Surrogate-model predictions

I41/amd CaCrO4(101) on Pnma Rb2ZnCl4(011) was studied in ML-r²SCAN+rVV10, where its W_sep equals 0.5 J/m^2.
Within ML-r²SCAN+rVV10, MgPd(110) (Pm-3m) covered by SrPd2(110) (Fd-3m) is found to have a W_sep of 2.3 J/m^2.
KLuS2(10-11) (R-3m) covered by ZrGe2(010) (Cmcm) was studied in ML-r²SCAN+rVV10 (remark: this method failed a lab check: work of separation), where its W_sep equals 0.6 J/m^2.
P-3m1 Ta2C(10-10) on Cmcm InI(010) was studied in ML-r²SCAN+rVV10 (remark: this method failed a lab check: work of separation), where its W_sep equals 2.3 J/m^2.
Pm-3m PrB6(111) on P-6m2 MoP(0001) was studied in ML-r²SCAN+rVV10, where its W_sep equals 3.7 J/m^2.
Within ML-r²SCAN+rVV10, NiTe2(0001) (P-3m1) covered by TiO(001) (C2/m) is found to have a W_sep of 1.6 J/m^2.
Within ML-r²SCAN+rVV10, Pt3Ge(101) (I4/mcm) covered by Ca(100) (Fm-3m) is found to have a W_sep of 2.8 J/m^2.
Within ML-r²SCAN+rVV10, TaB2(10-11) (P6/mmm) covered by SiTe2(01-11) (P-3m1) is found to have a W_sep of 1.2 J/m^2.
P63/mmc Ti3AlC2(0001) on P6/mmm YSi2(11-20) was studied in ML-r²SCAN+rVV10, where its W_sep equals 3.1 J/m^2.
Ni(111) (Fm-3m) covered by RuB2(001) (Pmmn) was studied in ML-r²SCAN+rVV10, where its W_sep equals 3.4 J/m^2.
Within ML-r²SCAN+rVV10, PdAs2(110) (Pa-3) covered by YAg(110) (Pm-3m) is found to have a W_sep of 2.7 J/m^2.
InI(010) (Cmcm) covered by Mo2N(001) (I4_1/amd) was studied in ML-r²SCAN+rVV10 (remark: this method failed a lab check: work of separation), where its W_sep equals 1.1 J/m^2.